These calculated values have been blurred a little, so none is exact.

The table lists the approximate r²SCAN+rVV10 with HSE06 band edges p-type SBH for a MoC(112̄0) contact to Ag₂ZnSnS₄(103) (remark: this method failed a lab check: a barrier's change between two metals on one substrate) as about 0.35 eV.
Question: For a C–P defect pair (C(Si)–P(Si)) in quartz (SiO₂) (P3₂21, no. 154), what is the binding energy Eb (neutral defects, positive if bound) in approximate HSE06? Answer: 1.5 eV.
The entry for the copper interstitial at the interface between In₀.₂₅Ga₀.₇₅N and the GaN(0001) substrate (2.85 × 10¹⁴ atoms per square centimeter) records the approximate r²SCAN energy of partitioning from GaN into In₀.₂₅Ga₀.₇₅N as about -0.5 eV.
The short answer is that the approximate r²SCAN with HSE06 band edges p-type SBH for the O-terminated diamond(111)–ScAl₃ interface (remark: this method failed its lab check) is about 1.91 eV.
For a system consisting of a Sr–vacancy defect pair (Sr(Hf)–V(O)) in monoclinic HfO₂ (P2₁/c, no. 14), the approximate PBE0 binding energy Eb (Sr(Hf)²⁻ + V(O)⁰ -> (Sr(Hf)–V(O))²⁻, positive if bound) is -0.2 eV.
Approximate r²SCAN+rVV10 | 1L Bi₂Se₃ contacted by WSi₂(110) (remark: the sheet didn't stay whole) | ideal work of separation (unrelaxed) | about 1.26 J/m^2
For reference, the approximate r²SCAN binding energy Eb (C(N)⁻ + Li(Al)²⁻ -> (C(N)–Li(Al))³⁻, positive if bound) for a C–Li defect pair (C(N)–Li(Al)) in AlN (remark: C_N–Li_Al can rearrange into a lower defect) is about -1.64 eV.
In the approximate r²SCAN with HSE06 band edges description of the Si(100)–VSi₂ interface, with Se segregation (remark: this method failed its lab check), the p-type SBH is about 0.28 eV.
Note that the approximate HSE06 energy of the highest-lying transition state in which the impurity atom moves for the Hf–vacancy pair moving on the Al sublattice in AlN (charge state -2) is 1.0 eV.
[approximate HSE06] The binding energy Eb (neutral defects, positive if bound) for a Ge–Zr defect pair (Ge(La)–Zr(La)) in A-La₂O₃ (remark: Ge_La–Zr_La(0) has rearranged away from the named sites; the host may rearrange around Ge_La–Zr_La(0); a level of Zr_La(0) may be missing) is about 2.45 eV.
The approximate HSE06 functional places the binding energy Eb (EF at midgap, positive if bound) for As on B's site next to Be on B's site in cubic BAs (F-43m) at 0.95 eV.
Q: What is the approximate HSE06 transition level ε(3+/4+) measured from the VBM for a W–vacancy defect pair (W(Hf)–V(O)) in ordered Hf₀.₅Zr₀.₅O₂ (Pc, no. 7, ordered alloy)? A: about 3.12 eV.
Result for a Cl–Ti defect pair (Cl(C)–Ti(Si)) in 4H-SiC, approximate HSE06 level, transition level ε(-/0) measured down from the CBM: about -0.10 eV.
Entry for the MoSeS/ZrSeS vdW heterojunction: approximate r²SCAN+rVV10 with HSE06 band edges ΔEc (MoSeS relative to ZrSeS) = 0.3 eV.
For a B–vacancy defect pair (B(Si)–V(Ge)) in zincblende Si₀.₅Ge₀.₅ (ordered alloy) (remark: B_Si–v_Ge(-1) can rearrange into a lower defect; B_Si(-1) can rearrange into a lower defect; v_Ge(0) can rearrange into a lower defect), we find the approximate r²SCAN binding energy Eb (B(Si)⁻ + V(Ge)⁰ -> (B(Si)–V(Ge))⁻, positive if bound) to be about 0.60 eV.
Approximate HSE06 binding energy Eb (neutral defects, positive if bound) for a Ga–N defect pair (Ga(Sn)–N(O)) in tetragonal rutile SnO₂: 0.31 eV.
The 3D migration barrier for interstitial P diffusion in ZnSe (charge state -1), according to approximate r²SCAN, is about 0.52 eV.
Evaluating the p-type SBH for a RhSi(110) contact to CdTe(110) (remark: this method failed a lab check: a barrier's change between two metals on one substrate) with approximate r²SCAN+rVV10 with HSE06 band edges gives 1.41 eV.
